* monoclinic Ag2GeS3 in Cc: ML-r²SCAN maximum TSM electromechanical coupling k² 6.2 %
* monoclinic UTi2GePd11Au4 in P2_1/m: ML-r²SCAN imaginary dielectric function ε_2(633 nm) 27.6
* BaNi8Si4 in I4/m: ML-r²SCAN elastic modulus c13 115 GPa
* rhombohedral Ca2MnIr3 in R-3m: ML-r²SCAN (remark: probably metallic, and in good metals electrons carry most of the heat) κ_ph,min 0.721 W/m-K